ML-DFT-r2SCAN predicts that C₁₄H₂₂CoN₄O₁₂ (012) in P1̄, triclinic has an E_vac − E_VBM of 5.14 eV.